Estimates for ideal, clean interfaces

1. Pnma SrGd2O4(100) on P-3m1 La2O2S(0001): ML-estimated r2SCAN+rVV10 work per unit area to separate the interface into two free surfaces 0.7 J/m2
2. B2 TiTc(111)/PbFCl-type NdSF(001) interface: ML-estimated r2SCAN+rVV10 (remark: this method failed a lab check: work of separation) work per unit area to separate the interface into two free surfaces 2.1 J/m2
3. MAX-phase Ti2GaN(10-10)/orthorhombic platinum digermanide (101) interface: ML-estimated r2SCAN+rVV10 work per unit area to separate the interface into two free surfaces 1.8 J/m2
4. K-terminated potassium magnesium fluoride (001) (cubic perovskite type) with an iridium(111) overlayer: ML-estimated r2SCAN+rVV10 (remark: this method failed a lab check: a work of adhesion's change between two substrates) reversible work per unit area to separate the interface into two free surfaces 0.4 J/m2
5. fcc aluminum(111)/oP10-CrB4(100) interface: ML-estimated r2SCAN+rVV10 work per unit area to separate the interface into two free surfaces 4 J/m2
6. yttrium monosilicide (111) (CrB type) with a titanium aluminide (101) overlayer: ML-estimated r2SCAN+rVV10 (remark: this method has passed no lab check, and failed one on pairs that react) reversible work per unit area to separate the interface into two free surfaces 2.4 J/m2
7. AlB2-type yttrium disilicide (10-10)/hexagonal boron nitride (0001) interface: ML-estimated r2SCAN+rVV10 (remark: this method failed a lab check: work of separation) work per unit area to separate the interface into two free surfaces 0.4 J/m2
8. fcc palladium(110)/rhombohedral antimony triiodide (01-12) interface: ML-estimated r2SCAN+rVV10 (remark: this method failed a lab check: work of separation) work per unit area to separate the interface into two free surfaces 2.1 J/m2
9. I-4 Ti3Ge(101) on I4/m Ti5Te4(100): ML-estimated r2SCAN+rVV10 work per unit area to separate the interface into two free surfaces 1.8 J/m2
10. hexagonal tantalum disilicide (0001)/hexagonal magnesium(0001) interface: ML-estimated r2SCAN+rVV10 work per unit area to separate the interface into two free surfaces 2.2 J/m2
11. anti-ThCr2Si2-type Gd2BiO2(101)/monoclinic niobium diantimonide (20-1) interface: ML-estimated r2SCAN+rVV10 work per unit area to separate the interface into two free surfaces 1.1 J/m2
12. orthorhombic perovskite sodium magnesium fluoride (101)/tetragonal Sr2ZnN2(001) interface: ML-estimated r2SCAN+rVV10 work per unit area to separate the interface into two free surfaces 1.8 J/m2